Machine-learning estimates, not calculations

P63/mmc Ti(10-11) on Fm-3m Cs2PtCl6(110) by surrogate r2SCAN+rVV10 (remark: this method failed a lab check: work of separation) => work of separation 2.3 J m⁻²
Y4C5(100)/CoPt(100) stack by surrogate r2SCAN+rVV10 => work of separation 2.5 J m⁻²
interface between Rh(111) and Sr-terminated SrMoO3(001) (cubic perovskite structure) by surrogate r2SCAN+rVV10 (remark: this method has passed no lab check, and failed one on pairs that react) => work of separation 1.6 J m⁻²
ThNi2(10-11)/Nb6C5(110) stack by surrogate r2SCAN+rVV10 => work of separation 3.5 J m⁻²
Pm-3m YB6(110) on Cmcm AgCuS(010) by surrogate r2SCAN+rVV10 (remark: this method failed a lab check: work of separation) => work of separation 1.5 J m⁻²
Fdd2 Y3Ge5(010) on P-1 CaGe2O5(10-1) by surrogate r2SCAN+rVV10 (remark: this method failed a lab check: work of separation) => work of separation 1.7 J m⁻²
Fm-3m Yb(110) on P63mc CdSe(11-20) by surrogate r2SCAN+rVV10 (remark: this method failed a lab check: work of separation) => work of separation 1.7 J m⁻²
MoP2(010)/Ba2Bi2O5(100) stack by surrogate r2SCAN+rVV10 (remark: this method failed a lab check: work of separation) => work of separation 0.9 J m⁻²
ScPdSb(110)/YPO4(100) stack by surrogate r2SCAN+rVV10 => work of separation 1.5 J m⁻²
Pm-3m FeRh(100) on Pmmn Cu3Al(021) by surrogate r2SCAN+rVV10 => work of separation 3.4 J m⁻²
ScAs(100)/Ni3Ge(110) stack by surrogate r2SCAN+rVV10 => work of separation 2.8 J m⁻²
Ga(010) on Li2SiO3(100) (lithium metasilicate structure) by surrogate r2SCAN+rVV10 (remark: this method failed a lab check: a work of adhesion's change between two substrates) => work of separation 0.3 J m⁻²
Pm-3m TaIr3(110) on Fd-3m Si(100) by surrogate r2SCAN+rVV10 (remark: this method failed a lab check: work of separation) => work of separation 4.9 J m⁻²
TaN(10-10) (P-6m2)/hexagonal NbN(10-11) stack by surrogate r2SCAN+rVV10 => work of separation 3.9 J m⁻²
P-6m2 TaN(11-20) on I4/mmm Gd2BiO2(001) by surrogate r2SCAN+rVV10 => work of separation 2.8 J m⁻²
Cmcm YSi(010) on Pm-3m YbHg(110) by surrogate r2SCAN+rVV10 => work of separation 1.7 J m⁻²
Au(111)/LaRh(010) stack by surrogate r2SCAN+rVV10 => work of separation 2.3 J m⁻²
Pm-3m SrZrO3(100) on Pmna PdP2O6(010) by surrogate r2SCAN+rVV10 => work of separation 1 J m⁻²
MgCu2(111)/CsCuO(110) stack by surrogate r2SCAN+rVV10 (remark: this method failed a lab check: work of separation) => work of separation 0.5 J m⁻²
Pd2B(101)/Fe2O3(0001) stack by surrogate r2SCAN+rVV10 (remark: this method failed a lab check: work of separation) => work of separation 1.4 J m⁻²
I-42d CuInS2(110) on P-4m2 Ga2AsP(100) [zincblende (110)] by surrogate r2SCAN+rVV10 => work of separation 1.6 J m⁻²
Cu3Al(021)/LaH2(111) stack by surrogate r2SCAN+rVV10 => work of separation 1.9 J m⁻²
β-Co(110)/LaOS(201) stack by surrogate r2SCAN+rVV10 (remark: this method failed a lab check: work of separation) => work of separation 1.8 J m⁻²
TiN(100)/CaPtO3(001) stack by surrogate r2SCAN+rVV10 (remark: this method failed a lab check: work of separation) => work of separation 2 J m⁻²